Mn2FeNiN [P4/mmm], (111) surface by ML-RPBE → energy of adsorption of CO (GGA-RPBE) -1.59 eV
CaCuMg6O8 [P4/mmm, #123], (001) surface by an ML model of the study of adsorption in HSE06 (starting from r2SCAN+rVV10's structures) → energy of adsorption of CO from the Heyd–Scuseria–Ernzerhof (HSE06) functional -0.68 eV
Mg6Ti6Sb7CN3 [P1, #1], (011) surface by an ML model of the study of adsorption in HSE06+D4 (starting from r2SCAN's structures) → E_ads(H) from HSE06+D4 -0.73 eV
GaAlN2 [R3m, #160], (11-20) surface by an ML model of the study of adsorption in HSE06 (starting from r2SCAN+rVV10's structures) → HSE06 adsorption energy of O 1.66 eV
Ga4As3P [P-43m, #215], (110) surface by an ML model of the study of adsorption in HSE06+D4 (starting from r2SCAN+rVV10's structures) → E_ads(S) from HSE06+D4 -0.25 eV
Rb2Pd3PtO6 [R-3m, #166], (01-12) surface by ML-RPBE → hydrogen adsorption energy calculated with the RPBE functional -0.75 eV
Fe2Pd2H [P4/mmm], (102) surface by an ML model of the study of adsorption in HSE06+D4 (starting from r2SCAN's structures) → E_ads(S) from HSE06+D4 -2.08 eV
Sc5MgRh6 [Immm, #71], (121) surface by ML-RPBE → hydrogen adsorption energy calculated with the RPBE functional -0.72 eV